a-Al–Ba–Y–O–N (34.9 at.% Al, 8.3 at.% Ba, 2.8 at.% Y, 33 at.% O and 21.1 at.% N)
functional: ML-r2SCAN+rVV10
remark: a learned potential made the glass
E: 121 GPa

amorphous Ti50B37P13
functional: ML-r2SCAN
remark: a learned potential made the glass; the modulus is about 15% above a fully relaxed glass's
E: 208 GPa